Properties predicted by machine learning for known or invented materials (not calculations)

Task: estimate the ML-r2SCAN result for GaBrCl in C2/m.
Answer: high-frequency dielectric constant ε∞ (r2SCAN) 3.48

Q: What does ML-r2SCAN+rVV10 with HSE06 band edges give for a Zr2Ni(101)/AlF3(0001) Schottky contact (remark: this method failed a lab check)?
A: The electron injection barrier is 2.77 eV.

Q: What does ML-r2SCAN give for HoRhIn5 in P4/mmm?
A: The bulk elastic modulus is 81 GPa.

Task: estimate the ML-r2SCAN+rVV10 result for C58H42 glass (density 1.629 g/cm³) (remark: a learned potential made the glass).
Answer: Young's modulus 77 GPa

Q: What does ML-r2SCAN on a learned potential's paths give for Zn vacancy diffusion in Zn3Sc in #59 (path: the easiest)?
A: The diffusion energy barrier is 0.37 eV.

Q: What does an ML model of a dielectric-dependent hybrid + SOC give for LaAl0.75Sc0.25O3/PbZr0.25Ge0.75O3 on SrTiO3(001) (remark: this method failed a lab check)?
A: The valence band offset ΔEv (positive if lower in PbZr0.25Ge0.75O3) is -0.87 eV.

Q: What does ML-r2SCAN give for Zr5Si3 on InGaP2(110)?
A: The interfacial energy per unit area (γ_int) is -0.04 J m-2.

Task: estimate the ML-r2SCAN with hybrid band edges result for the a-AlPO4/Ge interface (remark: a learned potential made the glass; this method failed a lab check).
Answer: electron injection barrier 4.37 eV

Task: estimate the ML-r2SCAN result for the (001) facet of Na2Cu2ThTe4 in #55.
Answer: valence band maximum below the vacuum level 3.38 eV

Task: estimate the ML-r2SCAN result for ScMgAsO in #186.
Answer: ΔEf -2.08 eV atom⁻¹

Task: estimate the ML-HSE06 with spin-orbit coupling where it matters, averaged at 300 K result for CaGeS2 in R-3m.
Answer: HSE06 mean hole effective mass mh* 0.59 m_0

Task: estimate the ML model of the study of a defect (r2SCAN+rVV10, against HSE06's band edges) result for substitutional Sn on the Sb site in InGaSb2 in #115 (remark: further charges may be stable).
Answer: defect formation energy at mid-gap under the most favorable growth conditions 0.35 eV